Estimates, from a fitted model

ML-estimated average atomic volume [Å³]
O2 Pd1 Zr1, 12.81
Cs1 N1 Na2, 27.3
HgAs2H12C4S4Te4, 16.84
Dy3Co4.85Ni0.15O12, 10.77
F13 Na1 Os3, 13.77
La1 O5 P1, 13.04
Ca2 Cu1 O6 Te1, 11.79
Bi1 S6 Sr2 V1, 24.2
Cd1 In2 S7 Tb2, 23.2
Cl4 O12 Pd1 Rb2 (space group #14), 16.55
Nb1 Ti2, 17.62
Bi1 Mg1 S4 Sc1, 22.6
Mo6 S8 Si1, 17.96
NH6C2SePO5, 10.11
As1 S7 Tm2 Y1, 21.4
Ba1 Li1 O8 Rb5 Si2, 17.72